These calculated values have been blurred a little, so none is exact.

With the approximate DFT (r2SCAN) functional, the energy at the top of the highest solute-atom jump for diffusion of nitrogen-site fluorine via nitrogen vacancies in TaN (P-6m2, WC-type) works out to about 1.5 eV.
In this work, the metastable (0/-) defect level above the top of the valence band for a nearest-neighbor N(O)–Al(Hf) pair in ferroelectric orthorhombic HfO2 at the approximate DFT (r2SCAN) level is about 1.30 eV.
Approximate hybrid DFT (HSE06) | lithium interstitial migration in HfO2 (P21/c, monoclinic, charge state +1) | (1 0 0) in-plane migration barrier | about 1.47 eV
For the association energy for neutral pair from neutral constituents (> 0 is attractive) for a nearest-neighbor S(O)–Li(Zn) pair in wurtzite ZnO (P63mc) (remark: a level of Li_Zn(0) may be missing; Li_Zn probably holds its hole too weakly here), the approximate hybrid DFT (HSE06) value is about 0.70 eV.
Within approximate DFT (r2SCAN), the (+/-) defect level above the top of the valence band for a nearest-neighbor H(i)–Vac(Ga) pair in monoclinic Ga2O3 (remark: the host may rearrange around v_Ga–H_i(+1); v_Ga–H_i can rearrange into a lower defect) comes to 0.74 eV.
